Output of a DFT surrogate for known or invented materials

crystal  symmetry  functional  small-sphere absorption in water over the 700–1350 nm range [μm²/μm³]
Sb3Se4  C2/m, #12  ML-r2SCAN+rVV10  3.19
AuBe2  P6/mmm, #191  ML-r²SCAN  3.99